Learned estimates of DFT results for possibly hypothetical materials

Crystal  Space group  System  Method  Formation energy of a close antisite pair [eV]
AgZn2Sc  P4/mmm  Ag/Zn site exchange, charge: 0  ML-DFT (r2SCAN)  -0.01
ordered In2Se2.625S0.375  P-1  S/Se site exchange, charge: 0  ML-r2SCAN+rVV10  -0.02
BiLa4Se2S  Imma  La/S site exchange, charge: 0  ML-DFT (r2SCAN)  5.79
InPdRhY  F-43m  In/Rh site exchange, charge: 0  ML-DFT (r2SCAN)  1.28
Zn3CaS4  P-43m  Ca/Zn site exchange, charge: 0  ML-DFT (r2SCAN)  0.50
ScGeNbO6  P42nm  Sc and Nb on each other's sites, charge: 0  ML-DFT (r2SCAN)  0.08
HfZrCrIr  F-43m  Hf and Zr on each other's sites, charge: 0  ML-DFT (r2SCAN)  -0.11
ordered Ba0.5Ca0.5Cu2  P-6m2  Cu/Ca site exchange, charge: 0  ML-DFT (r2SCAN)  2.06
PtTiAs  Pnma  Pt/Ti site exchange, charge: 0  ML-DFT (r2SCAN)  1.59
NiTe2Au3  Pca21  Au/Ni site exchange, charge: 0  ML-DFT (r2SCAN)  0.28
CuRh3Y2Si4  P-4m2  Rh/Y site exchange, charge: 0  ML-DFT (r2SCAN)  3.50
VSr2KO5  I4/mcm  Sr/V site exchange, charge: 0  ML-DFT (r2SCAN)  5.34
Ag2CdSnTe4  Pc  Cd and Te on each other's sites, charge: 0  ML-DFT (r2SCAN)  2.42
Sn3Si  Pnma  Sn and Si on each other's sites, charge: 0  ML-DFT (r2SCAN)  0.09
Ti2GeP2Pd  Pnma  Pd/Ti site exchange, charge: 0  ML-DFT (r2SCAN)  1.68
In3Cd2V3O13  P2/c  Cd/V site exchange, charge: 0  ML-DFT (r2SCAN)  1.77